Estimated by a model fitted to DFT

hexagonal perovskite Ba5Nb4O15 (0001) on top of rhombohedral AlF3 (10-14); estimated r²SCAN+rVV10; work of separation (WoS) 0.6 J/m²